Neural-network predictions for materials that may not exist (not calculations).

ML-r2SCAN with HSE06 band edges run on monoclinic Cu₂Al₂SeS₃ (C2), S monovacancy, in the growth that favours it most (remark: further charges may be stable) finished: formation energy with Fermi level in mid gap = 2.22 eV
ML-r2SCAN with HSE06 band edges run on Ca₂In contact on SiGe(001) (remark: this method failed a lab check) finished: electron barrier = 0.37 eV
an ML model of a dielectric-dependent hybrid with spin–orbit coupling run on junction between LaLuO₃ and BaTi₀.₂₅Ge₀.₇₅O₃, (001) orientation, at the in-plane lattice constant of SrHf₀.₇₅Ti₀.₂₅O₃ (remark: this method failed a lab check) finished: hole barrier from the first layer into the second = 0.30 eV
ML-r2SCAN+rVV10 run on monoclinic GeSiSe₃ (P2₁/c), Ge–Si exchange defect, charge: 0 finished: energy to exchange two nearby atoms = 1.34 eV